# Properties predicted by machine learning for materials that may not exist (not simulated directly)

At the ML-r²SCAN+rVV10 with HSE06 band edges level, Ba vacancy in Ba3(PO4)2 in R-3m (remark: further charges may be stable) shows a transition level above valence band (+1/0) of 0.54 eV.
According to ML-HSE, W$_{3}$Te$_{2}$Se$_{2}$S$_{2}$ in P3m1 has an estimated band gap of 0.22 eV.
According to an ML model of a dielectric-dependent hybrid with spin–orbit coupling, the SrHfO$_{3}$–KTaO$_{3}$ heterointerface grown on PbTiO$_{3}$(001) (remark: this method failed a lab check) has an electron barrier from the first layer into the second of -2.43 eV.
At the ML-r²SCAN+rVV10 level, amorphous Si61Cr39 oxynitride with 18% N (remark: a learned potential made the glass) shows a density of 3.11 g/cm³.
According to ML-r²SCAN+rVV10, Mg3O2S in P4/mmm has a bulk modulus of 125 GPa.
According to ML-r²SCAN, the (10-10) surface of LiReAs2 in P63/mmc has a surface energy of 1.08 J/m2.
At the ML-r²SCAN level, Rb2LiAgF6 in Fm-3m shows a shear modulus of 24.4 GPa.
At the ML-r²SCAN+rVV10 level, a-SiO$_{2}$-Al$_{2}$O$_{3}$-K$_{2}$O (27.9 mol% Al$_{2}$O$_{3}$ and 15 mol% K$_{2}$O, balance SiO$_{2}$) (remark: a learned potential made the glass) shows a density of 2.34 g/cm³.
At the ML-r²SCAN level, rhombohedral yttrium oxide chloride(11$\bar{2}$3) (from the bulk band edges) shows an ionization energy of 7.35 eV.
According to ML-r²SCAN, Ti$_{6}$HN in P$\bar{3}$1c has a plasma frequency of 1.72 eV.
According to ML-r²SCAN+rVV10, Fm-3m CaO(100) on I4/mmm Ba2ZrO4(001) (remark: this method failed a lab check) has a work of separation of 0.60 J/m².
According to ML-r²SCAN+rVV10, FrAcS$_{2}$ in Ima2 (absolute temperature 300 K) has an isotopically pure lattice thermal conductivity of 1.88 W/(m K).